Surrogate-model predictions

P-3m1 Ta<sub>2</sub>C (0001)/P-3m1 Nd<sub>2</sub>O<sub>2</sub>Se (0001) interface; ML-r2SCAN+rVV10 (remark: this method failed a lab check: work of separation); work of separation per unit area 2.11 J/m^2
Fm-3m PtIn<sub>2</sub> (111)/Fm-3m Rb<sub>2</sub>Te (111) interface; ML-r2SCAN+rVV10 (remark: this method failed a lab check: work of separation); work of separation per unit area 0.37 J/m^2
Im-3m Ta(100) on Pnma ThSe2(100); ML-r2SCAN+rVV10 (remark: this method failed a lab check: work of separation); work of separation per unit area 1.98 J/m^2
C2/m Ni<sub>3</sub>Sn<sub>4</sub> (001)/Pnnm In<sub>4</sub>Se<sub>3</sub> (010) interface; ML-r2SCAN+rVV10 (remark: this method failed a lab check: work of separation); work of separation per unit area 0.69 J/m^2
P6/mmm YB<sub>2</sub> (10-10)/Fd-3m ZrW<sub>2</sub> (110) interface; ML-r2SCAN+rVV10; work of separation per unit area 6.37 J/m^2
Rh (111) on CoSi (110); ML-r2SCAN+rVV10 (remark: this method has passed no lab check, and failed one on pairs that react); interface separation energy 4.18 J/m^2
I4/mmm In (101)/P6<sub>3</sub>/mcm Y<sub>5</sub>Si<sub>3</sub> (0001) interface; ML-r2SCAN+rVV10; work of separation per unit area 2.26 J/m^2
Au (001) on diamond-structured C (001); ML-r2SCAN+rVV10 (remark: this method failed its lab check); interface separation energy 2.25 J/m^2